Machine-learning estimates, not calculations

Task: estimate the surrogate HSE06 result for P on the Hf site paired with interstitial Cu in monoclinic HfO2 (remark: shallow levels aren't counted).
Answer: (+3/+2) level measured from the valence band maximum 2.15 eV